Machine-learning estimates, not calculations

Calculations on interstitial bromine (Br_{i}) diffusion in zincblende BAs (-1 charge state) with ML-predicted r²SCAN yield a migration barrier of 1.51 eV. Calculations on a defect pair of an yttrium atom occupying a silicon lattice site and a germanium atom occupying a silicon lattice site in α-quartz SiO2 (space group No. 154) with estimated HSE06 yield a pairing energy (Ge_{Si}^{×} + Y_{Si}^{×} ⇌ (Ge_{Si}-Y_{Si})^{×}, positive = bound) of 0.16 eV. Calculations on a defect pair of an antimony atom occupying a zirconium lattice site and a carbon atom occupying an oxygen lattice site in baddeleyite (ZrO2) with ML-predicted HSE06 yield a pairing energy (neutral defects, positive = bound) of 2.25 eV. With ML-HSE06, we obtain for P on Se's site next to S on Se's site in zinc-blende ZnSe (space group F-43m) a pairing energy (neutral defects, positive = bound) of 0.14 eV.